Learned estimates of DFT results for materials that may not exist (not simulated directly).

formula & symmetry & case & functional & remark & result \\
\hline
a-Zr$_{0.43}$Ga$_{0.28}$Si$_{0.19}$Ti$_{0.1}$O$_{1.86}$ & - & - & ML-DFT (r2SCAN) & a learned potential made the glass & ε$_s$ 15.1 \\
aluminum antimonide/zinc selenide heterojunction on a (001) GaAs substrate & - & - & ML-HSE06+SOC & this method failed a lab check & valence band lineup (AlSb measured from ZnSe) 1.72 eV \\
cubic Nd$_2$Cd$_6$S$_9$ (neodymium cadmium sulfide) & F-43m & - & ML-r2SCAN and r2SCAN+rVV10 & - & optical permittivity ε$_{opt}$ 5.72 \\
lead metagermanate/lead titanate heterojunction on a (001) LaAlO$_3$ substrate & - & - & an ML model of a dielectric-dependent hybrid+SOC & this method failed a lab check & valence band lineup (PbGeO$_3$ measured from PbTiO$_3$) -0.39 eV \\
Ca4Y6Sc2SnTe5S12 & R-3m & (0001) surface & ML-DFT (r2SCAN) & - & ionization potential (IP) 5.75 eV \\
monoclinic Ti(SeO$_3$)$_2$ & P2$_1$/c & point defect $\mathrm{Zn_{Ti}}$ & ML-r2SCAN with HSE06 band edges & further charges may be stable & (0/-) charge transition level above the VBM 1.03 eV \\
Na3SiH7 & P-6m2 & at 300 K & ML-DFT (r2SCAN) & - & κ$_L$ (isotopically pure) 2.44 W/m-K \\
Fd-3m lanthanum zirconate (110) with a P6/mmm ThNi$_2$(10-11) overlayer & - & - & ML-r2SCAN+rVV10 with HSE06 band edges & this method failed a lab check & n-type SBH 1.34 eV \\
inverse perovskite Tm$_3$InN & - & - & ML-r2SCAN+rVV10 & 4f levels left out & predicted E$_g$ 0.00 eV \\
a-As$_{56}$S$_{29}$Se$_{15}$ & - & - & ML-r2SCAN+D3 & a learned potential made the glass & predicted band gap excluding tail states 1.72 eV \\
cubic Sc$_2$GeSe$_4$ & Fd-3m & - & ML-r2SCAN and r2SCAN+rVV10 & - & static dielectric constant κ 24.6 \\
platinum disulfide monolayer/ruthenium dioxide (110) interface & - & - & ML-r2SCAN+rVV10 & - & rigid work of separation 0.42 J/m2 \\
trigonal CeBe$_2$C$_2$ (cerium beryllium carbide) & P-3m1 & - & ML-DFT (r2SCAN) & - & compression modulus 159 GPa \\
monoclinic intermetallic Ba$_2$Al$_3$(010) slab & C2/c & - & ML-DFT (r2SCAN) & - & *NH$_3$ adsorption energy ΔE from r2SCAN -0.66 eV \\
a-Hf$_{0.73}$Al$_{0.27}$O$_x$N$_y$ (N/(N+O) = 0.39) & - & - & ML-DFT (r2SCAN) & a learned potential made the glass & ε$_s$ 20.1 \\
trigonal Li$_4$LaTe$_4$ (lithium lanthanum telluride) & P-3m1 & (11-20) face & ML-RPBE & - & O adsorption energy (RPBE) 0.37 eV \\
SrNiO2 & C2/c & (001) surface, from the bulk band edges & ML-hybrid DFT (HSE06) & - & ionization potential (IP) 4.73 eV \\
tetragonal MgAl$_2$GeP$_4$ & I-4 & point defect $\mathrm{V_{Al}}^{0}$, Al-rich & ML-r2SCAN+rVV10 & - & formation energy E$_f$ 4.92 eV \\
P6$_3$mc cadmium selenide (10-10)/P-1 In$_4$Sn$_3$O$_{12}$(001) interface & - & - & ML-r2SCAN+rVV10 & this method failed a lab check & ideal work of separation (W$_{sep}$) 0.85 J/m2 \\
Ba2Ge3O8 & P21/c & - & ML-r2SCAN0 & without LO-TO splitting & highest phonon wavenumber at q = 0 (without LO–TO splitting) 917 cm⁻¹ \\
rhombohedral Na$_2$GaPuBr$_6$ (sodium gallium plutonium bromide) & R3 & - & ML-r2SCAN+rVV10 & - & m$_e$* 34 m₀ \\
cubic Rh$_3$Ta$_2$Te$_5$ (rhodium tantalum telluride) & I-43m & - & ML-r2SCAN, quasi-harmonic to first order & - & mean linear thermal expansion coefficient at 300 K from r2SCAN 9.3 ×10⁻⁶ K⁻¹ \\
Y2PdCu2 & C2/m & (001) surface & ML-DFT (r2SCAN) & - & surface energy per unit area 1.17 J/m2 \\
RaPa4O10 & I4/mmm & (001) surface & ML-DFT (r2SCAN) & - & work function Φ 1.92 eV \\
monoclinic CuTa$_2$(Pa$_2$O$_7$)$_3$ & P2$_1$/c & point defect $\mathrm{V_{Pa}}^{0}$, Pa-rich & ML-DFT (r2SCAN) & - & formation energy E$_f$ 14.59 eV \\
Hg3Cd11 & Immm & - & ML-DFT (r2SCAN) & - & predicted E$_g$ 0.00 eV \\
rhombohedral Zr$_5$O$_3$N$_2$(10-110) slab & R-3m & - & ML-RPBE & - & DFT-RPBE CO adsorption energy -1.77 eV \\
orthorhombic TlO(OH) & Pmn2$_1$ & point defect $\mathrm{F_{O}}$, in the growth environment that most promotes this defect & ML-r2SCAN with HSE06 band edges & further charges may be stable & E$_{form}$ (E$_F$ at midgap) -0.41 eV \\
a-Nb$_{0.94}$La$_{0.06}$O$_{2.44}$ & - & - & ML-r2SCAN+rVV10 & a learned potential made the glass & Young modulus 65 GPa \\
triclinic Ba$_2$Ti$_{11}$O$_{24}$ (barium titanium oxide) & P1 & - & ML-hybrid DFT (HSE06) & - & predicted E$_g$ 4.27 eV \\
a-Ge$_{0.59}$Lu$_{0.41}$O$_{1.795}$ & - & - & ML-DFT (r2SCAN) & a learned potential made the glass & ε$_s$ 10.9 \\
monoclinic CuNbO$_3$ (copper niobium oxide) & C2/m & point defect $\mathrm{Gd_{Cu}}$, in the growth environment that most promotes this defect & ML-r2SCAN with HSE06 band edges & further charges may be stable & E$_{form}$ (E$_F$ at midgap) 1.55 eV \\